Estimated by a model fitted to DFT

Calculations on a hexagonal Sm(0001)/orthorhombic NiSi(111) junction with estimated r²SCAN+rVV10 yield a work of separation of 3.4 J/m². Calculations on a tetragonal Mo2B(211)/hexagonal Cd(0001) junction with estimated r²SCAN+rVV10 yield a work of separation of 2.1 J/m². With estimated r²SCAN+rVV10, we obtain for R-3m Ti8C5(0001) on I41/amd Sn(101) a work of separation of 3.2 J/m². Calculations on Fm-3m Ca(110) on I-4 Ni3P(101) with estimated r²SCAN+rVV10 yield a work of separation of 2.7 J/m². With estimated r²SCAN+rVV10, we obtain for a monoclinic MoO2(010)/orthorhombic Si2N2O(100) junction (remark: this method failed a lab check: work of separation) a work of separation of 3.2 J/m². With estimated r²SCAN+rVV10, we obtain for a β-W(110)/tetragonal Nb5Ge3(110) junction a work of separation of 5.2 J/m². With estimated r²SCAN+rVV10, we obtain for R-3m PdCoO2(0001) on C2/m MnPS3(001) (remark: this method failed a lab check: work of separation) a work of separation of 2.2 J/m². Calculations on an antifluorite K2S(110)/orthorhombic MoO3(100) junction with estimated r²SCAN+rVV10 yield a work of separation of 0.5 J/m². Calculations on a cubic VN(100)/cubic BAs(100) junction with estimated r²SCAN+rVV10 (remark: this method failed a lab check: work of separation) yield a work of separation of 2.1 J/m². Calculations on the C49-type TiSi2(010)–Cu(111) interface with estimated r²SCAN+rVV10 (remark: this method has passed no lab check, and failed one on pairs that react) yield a work of separation of 3.1 J/m². With estimated r²SCAN+rVV10, we obtain for a half-Heusler YPtSb(110)/tetragonal CuInS2(110) junction a work of separation of 1.3 J/m². Calculations on Fm-3m Ni(100) on P63/mmc TiSe(10-10) with estimated r²SCAN+rVV10 yield a work of separation of 3.1 J/m².